Approximate values from a learned model (not simulated directly).

Calculations on V3O2F6 (Pc) with ML-r2SCAN+U yield an estimated band gap of 0.76 eV.
With ML-DFT-r2SCAN, we obtain for tetragonal Ti4Sn2C (I4_1/amd, No. 141) a plasma frequency of 1.91 eV.
Calculations on a Hf5Ge3 contact to ZnO(0001) with ML-r2SCAN with HSE06 band edges (remark: this method failed a lab check) yield an electron barrier of -0.78 eV.
Calculations on a neutral O vacancy in Ag2CuO4 (I41/a) (O-rich) with ML-r2SCAN+U yield a formation energy of 1.06 eV.
With ML-DFT-r2SCAN, we obtain for the hexagonal Hf3Zr2Ge3(10-12) surface (P6_3/mcm, No. 193) a work function of 3.91 eV.
Calculations on K2Ga4O7 (P41212) (temperature: 300) with ML-DFT-r2SCAN yield a mean lattice thermal conductivity with one isotope of each element at 300 K by the Boltzmann equation in r2SCAN of 1.80 W/(m K).
Calculations on the (001) surface of ZrIr5Si3 (P4/mmm) with ML-DFT-r2SCAN yield a surface energy of 2.08 J/m².
Calculations on cubic Ca2S (Fm-3m, No. 225) with ML-r2SCAN+rVV10 yield a shear modulus of 21.7 GPa.
With ML-DFT-r2SCAN, we obtain for tetragonal Y2CuAu3 (P4mm, No. 99) a plasma frequency of 4.52 eV.
With ML-r2SCAN+rVV10, we obtain for TaNi2Te3 (2L) (remark: this method failed a lab check) a work of separation of 0.354 J/m².
With ML-DFT-r2SCAN, we obtain for monoclinic RhPtGe2 (P2_1/m, No. 11) a plasma frequency of 3.92 eV.
Calculations on the (010) surface of YOF (Cmcm) with ML-DFT-r2SCAN yield an ionization potential of 7.04 eV.
Calculations on the GaAs1−xSbx (x = 0.375)–AlSb heterointerface, pseudomorphic on GaP0.125Sb0.875(110) with ML-HSE06+SOC (remark: this method failed a lab check) yield a hole barrier from the first layer into the second of 0.09 eV.
Calculations on tetragonal ZrY2MgCo (P4/mmm, No. 123) with ML-DFT-r2SCAN yield an estimated band gap of 0.00 eV.
With ML-r2SCAN+rVV10, we obtain for La0.55H0.3Cu0.15 glass (mass density 2.178 g cm⁻³) (remark: a learned potential made the glass) a Young's modulus of 43.7 GPa.
With ML-r2SCAN+rVV10, we obtain for a neutral missing In atom (v_In) in orthorhombic KInTe (Cmcm, No. 63) (In-rich limit) a formation energy of 1.04 eV.
With ML-DFT-HSE06, we obtain for monoclinic Ca2NiTaO6 (P2_1/m, No. 11) an estimated band gap of 0.13 eV.
With ML-DFT-r2SCAN, we obtain for orthorhombic Ta2Cr3 (Immm, No. 71) a bulk modulus of 224 GPa.
With ML-DFT-r2SCAN, we obtain for Sr3In(BO3)3 (P1) a formation energy of -2.84 eV per atom.
With ML-DFT-r2SCAN, we obtain for orthorhombic O(N3)2 (Fddd, No. 70) a static dielectric constant of 3.86.
With ML-r2SCAN+rVV10, we obtain for the hexagonal Ru(0001)/orthorhombic Ca3VN3(100) interface (remark: this method failed a lab check) a work of separation of 1.54 J/m².
Calculations on the triclinic ordered PdSn0.5Ge0.5(1-21) surface (P-1, No. 2) with ML-DFT-r2SCAN yield a surface energy of 0.97 J/m².
With ML-r2SCAN+D4, we obtain for InAl3Sb4 (P-43m) a shear modulus of 29.4 GPa.
With ML-DFT-r2SCAN, we obtain for Mg0.58La0.42 glass (remark: a learned potential made the glass; the modulus is about 15% above a fully relaxed glass's) a Young's modulus of 33.4 GPa.
Calculations on cubic Sc8MgC4 (Pn-3m, No. 224) with ML-DFT-r2SCAN yield a resistivity at 300 K of 87 μΩ cm.
With ML-HSE06+SOC, we obtain for the In0.5625Al0.4375As0.9375Sb0.0625–In0.1875Al0.8125As0.4375Sb0.5625 heterointerface, pseudomorphic on InP(001) (remark: this method failed a lab check) a hole barrier from the first layer into the second of -0.32 eV.
Calculations on In-doped Pd at 900 K with ML-DFT-r2SCAN yield a free energy of segregation to grain boundaries of -0.09 eV.
Calculations on MgBr2 (2L) with ML-r2SCAN+rVV10 (remark: this method failed a lab check) yield a work of separation of 0.175 J/m².
Calculations on the InxAl1−xP (x = 0.375)–In0.5Al0.1875Ga0.3125As0.8125P0.1875 heterointerface, pseudomorphic on GaAs(001) with ML-HSE06+SOC (remark: this method failed a lab check) yield a hole barrier from the first layer into the second of -0.76 eV.
With an ML model of a learned potential, we obtain for Te0.68Si0.18Se0.1Sb0.04 glass a density of 4.81 g/cm³.
With ML-DFT-r2SCAN, we obtain for a neutral missing Mo atom (v_Mo) in orthorhombic ZrMoCr (Imma, No. 74) (Mo-rich limit) a formation energy of 3.01 eV.
Calculations on orthorhombic NaH2AsO4·H2O (P2_12_12_1, No. 19) with ML-DFT-r2SCAN yield a hole mass of 21.0 m_e.